Surrogate-model predictions

{"formula": "3C-silicon carbide", "case": "C-vacancy-assisted migration of C-site Cl, q = +1", "xc": "ML-estimated r2SCAN", "migration barrier [eV]": 4.2}
{"formula": "cuprite dicopper oxide", "case": "Y interstitial migration, q = +3", "xc": "estimated r2SCAN", "migration barrier [eV]": 0.68}
{"formula": "ZrO2", "sg": "P21/c", "case": "Co migration by the interstitial mechanism, monoclinic, charge +2", "xc": "ML-predicted HSE06", "migration barrier [eV]": 3.15}
{"formula": "zincblende boron arsenide", "case": "B-vacancy-assisted migration of B-site Cu, q = +1", "xc": "surrogate r2SCAN", "migration barrier [eV]": 3.08}
{"formula": "SnO2", "sg": "P42/mnm", "case": "Mo migration by the interstitial mechanism, rutile, charge +2", "xc": "estimated r2SCAN", "migration barrier [eV]": 1.49}
{"formula": "bixbyite scandium(III) oxide", "case": "Fe interstitial migration, q = +3", "xc": "estimated r2SCAN", "migration barrier [eV]": 1.51}
{"formula": "Y2O3", "sg": "Ia-3", "case": "Cu migration by the vacancy mechanism, bixbyite, on Y's site, paired with a vacancy of Y, charge -5", "xc": "ML-predicted r2SCAN", "migration barrier [eV]": 2.08}
{"formula": "GeO2", "sg": "P3121", "case": "H migration by the interstitial mechanism, α-quartz, charge -1", "xc": "estimated HSE06", "migration barrier [eV]": 0.68}